Machine-learning estimates, not calculations

formula	method	remark	work of separation [J m-2]
titanium monoboride (001) on top of barium cerate (001)	ML-estimated r²SCAN+rVV10	this method failed a lab check: work of separation	2.79
hexagonal lanthanum (0001) on top of Pd$_{3}$B (010)	ML-estimated r²SCAN+rVV10	-	3.43
P-6m2 NbN(10-10) on I-42d CdSnAs2(100)	ML-estimated r²SCAN+rVV10	this method failed a lab check: work of separation	1.11
ZrRh$_{3}$ (100) on top of rubidium calcium fluoride (100)	ML-estimated r²SCAN+rVV10	this method failed a lab check: work of separation	0.92
iron(II,III) oxide (100) on top of scandium trialuminide (110)	ML-estimated r²SCAN+rVV10	-	2.52
indium (101) on top of cubic germanium telluride (111)	ML-estimated r²SCAN+rVV10	this method failed a lab check: work of separation	0.68
lithium chloride (100) on top of ditellurium pentoxide (001)	ML-estimated r²SCAN+rVV10	-	0.39
calcium tungstate (112) on top of tin diselenide (0001)	ML-estimated r²SCAN+rVV10	-	0.29